Machine-learning estimates, not calculations

Q: What does surrogate r2SCAN+rVV10 give for Fm-3m Al(100) on Pm-3m Pd3Sn(111)?
A: The work of separation is 3.1 J/m².

Q: What does surrogate r2SCAN+rVV10 give for PrMg(100) grown on Hf5Al3N(10-10)?
A: The work of separation is 2.3 J/m².

Task: estimate the surrogate r2SCAN+rVV10 result for P-3m1 Nd2O2Se(0001) on F-43m AlAs(110).
Answer: work of separation 0.8 J/m²

Task: estimate the surrogate r2SCAN+rVV10 result for Nb2C(011) grown on Sr3Sn2O7(100) (remark: this method failed a lab check: work of separation).
Answer: work of separation 1.5 J/m²

Task: estimate the surrogate r2SCAN+rVV10 result for Fe(110) in contact with KMgF3(110) (remark: this method failed a lab check: a work of adhesion's change between two substrates).
Answer: work of separation 0.7 J/m²

Q: What does surrogate r2SCAN+rVV10 give for Pb(111) on ZnTiO3(0001) (ilmenite structure) (remark: this method failed a lab check: a work of adhesion's change between two substrates)?
A: The work of separation is 0.7 J/m².

Q: What does surrogate r2SCAN+rVV10 give for Sn(101) grown on Pt2Ge3(201)?
A: The work of separation is 1.5 J/m².

Q: What does surrogate r2SCAN+rVV10 give for FePt(001) grown on BeO(10-10) (remark: this method failed a lab check: work of separation)?
A: The work of separation is 1.3 J/m².

Task: estimate the surrogate r2SCAN+rVV10 result for Pm-3m ZrRh3(100) on I4/mcm CuAl2(211).
Answer: work of separation 5.1 J/m²

Q: What does surrogate r2SCAN+rVV10 give for Cu(110) grown on Bi2MgO6(101) (remark: this method failed a lab check: work of separation)?
A: The work of separation is 3.2 J/m².

Q: What does surrogate r2SCAN+rVV10 give for F-43m TmNiSb(110) on Fm-3m Na2O(110)?
A: The work of separation is 1.3 J/m².

Q: What does surrogate r2SCAN+rVV10 give for FeAl6(100) grown on TiSi2(010) (Cmcm)?
A: The work of separation is 2.9 J/m².

Task: estimate the surrogate r2SCAN+rVV10 result for Nb6C5(11-1) grown on hexagonal MoTe2(0001) (remark: this method failed a lab check: work of separation).
Answer: work of separation 1.3 J/m²

Q: What does surrogate r2SCAN+rVV10 give for Pb(001) on Al2O3(100) (β-gallia structure) (remark: this method failed a lab check: a work of adhesion's change between two substrates)?
A: The work of separation is 0.4 J/m².

Task: estimate the surrogate r2SCAN+rVV10 result for ScGe(010) grown on Si(100) (remark: this method failed a lab check: work of separation).
Answer: work of separation 2.5 J/m²

Q: What does surrogate r2SCAN+rVV10 give for P21/m Ta2Se3(10-1) on P-3m1 NiTe2(0001)?
A: The work of separation is 0.4 J/m².